About these data: all values are estimated by a machine-learned model of the named method and are neither calculated nor measured. Some random noise has been added.

The surrogate r2SCAN meta-GGA segregation energy (minimum dopant energy over interface sites minus its energy within the semiconductor) for Ge occupying one Si site at the buried interface of Sb-covered Si(111) (remark: an idealized interface) is about 0.1 eV.
Here the binding energy E_b (energy cost of separating the pair) for neutral pair from neutral constituents for the (Re_Si–S_Si) defect complex in zinc-blende Si0.5Ge0.5 (ordered alloy) is given by surrogate HSE06 hybrid DFT as about 1.1 eV.
For the interface between Ta(110) and AlF<sub>3</sub>(10-10) containing 1.2e15 B atoms per square centimetre (remark: not checked against measurements), the relaxed work of separation (cost per unit area of detaching the film, with the impurity on the more favourable face) expected from surrogate r2SCAN meta-GGA is 0.4 J/m^2.
Based on surrogate HSE06 hybrid DFT, the Eb (neutral defects, positive if bound) for a N_O-Nb_i pair in cubic Sc2O3 is estimated at 4.23 eV.
